Properties predicted by machine learning (not simulated directly):

formula; method; remark; W_sep [J/m²]
Co(0001)/RuO2(110) stack; ML-r²SCAN+rVV10; this method failed a lab check; 2.59
K(110)/YVO4(110) stack; ML-r²SCAN+rVV10; this method failed a lab check; 0.72
Sr(111)/TaB(111) stack; ML-r²SCAN+rVV10; this method failed a lab check; 2.01
NiAl(110)/rutile-structured TiO2(100) stack; ML-r²SCAN+rVV10; this method failed a lab check; 0.83